Surrogate-model predictions

Compound	Symmetry	Case	Theory	Result
polar orthorhombic HfO2	Pca21	complex of a Ta-for-Hf substitution and a Ti-for-Hf substitution (Ta_Hf–Ti_Hf)	ML-HSE06	binding energy E_b for Ta_Hf^{+} + Ti_Hf^{2+} -> (Ta_Hf-Ti_Hf)^{3+} (energy cost of separating the pair) -0.09 eV
wurtzite GaN	P63mc	complex of a F-for-N substitution and a Sn-for-Ga substitution (F_N–Sn_Ga)	ML-predicted HSE06	binding energy E_b for Fermi level at the conduction band minimum (energy cost of separating the pair) 1.11 eV
3C-SiC	F-43m	Zn on C's site next to interstitial Li	ML-HSE06	binding energy E_b for neutral pair from neutral constituents (energy cost of separating the pair) 2.37 eV
low quartz (O2Si)	-	complex of an Al-for-Si substitution and an O antisite on the Si site (Al_Si–O_Si)	estimated HSE06	binding energy E_b for neutral pair from neutral constituents (energy cost of separating the pair) 2.5 eV
B1 MgO	-	complex of a P-for-Mg substitution and H in an interstitial position (P_Mg–H_i)	ML-predicted HSE06	binding energy E_b for P_Mg^{-} + H_i^{-} -> (P_Mg-H_i)^{2-} (energy cost of separating the pair) 2.19 eV
zinc-blende AsGa	-	complex of an Al-for-Ga substitution and F in an interstitial position (Al_Ga–F_i)	ML-estimated HSE06	binding energy E_b for Fermi level in the middle of the gap (energy cost of separating the pair) 0.23 eV
corundum (Al2O3)	-	complex of a Ga-for-Al substitution and a La-for-Al substitution (Ga_Al–La_Al)	ML-HSE06	binding energy E_b for neutral pair from neutral constituents (energy cost of separating the pair) 0.1 eV
wurtzite OZn	P63mc	complex of a N-for-O substitution and Cu in an interstitial position (N_O–Cu_i)	ML-predicted HSE06	binding energy E_b for neutral pair from neutral constituents (energy cost of separating the pair) 2.11 eV
wurtzite AlN	P63mc	complex of a Ge-for-Al substitution and a Mo-for-Al substitution (Ge_Al–Mo_Al)	ML-HSE06	binding energy E_b for Ge_Al^{+} + Mo_Al^{0} -> (Ge_Al-Mo_Al)^{+} (energy cost of separating the pair) 0.07 eV
beta-Ga2O3	-	complex of an Y-for-Ga substitution and Li in an interstitial position (Y_Ga–Li_i)	surrogate HSE06	binding energy E_b for Y_Ga^{0} + Li_i^{+} -> (Y_Ga-Li_i)^{+} (energy cost of separating the pair) 0.07 eV
GaInO4Zn	P2/m	complex of a Cd-for-In substitution and a Hf-for-In substitution (Cd_In–Hf_In), modeled as an ordered alloy	ML-predicted HSE06	binding energy E_b for Fermi level at the conduction band minimum (energy cost of separating the pair) 0.48 eV
diamond cubic Si	Fd-3m	complex of Be in an interstitial position and Fe in an interstitial position (Be_i–Fe_i)	surrogate HSE06	binding energy E_b for Be_i^{0} + Fe_i^{+} -> (Be_i-Fe_i)^{+} (energy cost of separating the pair) 0.75 eV
A-La2O3	-	complex of a Cu-for-La substitution and a W-for-La substitution (Cu_La–W_La)	ML-predicted HSE06	binding energy E_b for neutral pair from neutral constituents (energy cost of separating the pair) 4.86 eV
cubic diamond (C)	-	complex of substitutional Li and substitutional Ni (Li_C–Ni_C)	ML-HSE06	binding energy E_b for Li_C^{-} + Ni_C^{-} -> (Li_C-Ni_C)^{2-} (energy cost of separating the pair) 5.61 eV
zinc-blende GeSi	-	complex of interstitial Ge and Na in an interstitial position (Ge_i–Na_i), modeled as an ordered alloy	ML-estimated HSE06	binding energy E_b for Ge_i^{0} + Na_i^{+} + 2 e⁻ -> (Ge_i-Na_i)^{-} (energy cost of separating the pair) 0.41 eV
monoclinic O2Zr	P21/c	complex of a Ca-for-Zr substitution and Cl in an interstitial position (Ca_Zr–Cl_i)	surrogate HSE06	binding energy E_b for Ca_Zr^{0} + Cl_i^{+} -> (Ca_Zr-Cl_i)^{+} (energy cost of separating the pair) 1.06 eV
alpha-quartz GeO2	P3121	complex of a Mo-for-Ge substitution and a Nb-for-Ge substitution (Mo_Ge–Nb_Ge)	surrogate HSE06	binding energy E_b for Fermi level at the host's own trapped hole's level (energy cost of separating the pair) -0.94 eV
CuAu-I ordered As2GaIn	-	complex of a La-for-Ga substitution and an As monovacancy (La_Ga–V_As), modeled as an ordered alloy	ML-predicted HSE06	binding energy E_b for La_Ga^{0} + V_As^{+} -> (La_Ga-V_As)^{+} (energy cost of separating the pair) 0.65 eV
HfO4Zr	Pc	complex of a La-for-Hf substitution and a Zr monovacancy (La_Hf–V_Zr), modeled as an ordered alloy	estimated HSE06	binding energy E_b for neutral pair from neutral constituents (energy cost of separating the pair) 1.34 eV
zinc-blende GaP	F-43m	Sc on Ga's site next to Zr on Ga's site	estimated HSE06	binding energy E_b for Sc_Ga^{0} + Zr_Ga^{+} -> (Sc_Ga-Zr_Ga)^{+} (energy cost of separating the pair) 0.09 eV
β-N4Si3	P63/m	complex of a Be-for-Si substitution and a Li-for-Si substitution (Be_Si–Li_Si)	ML-estimated HSE06	binding energy E_b for Fermi level at the conduction band minimum (energy cost of separating the pair) -2.66 eV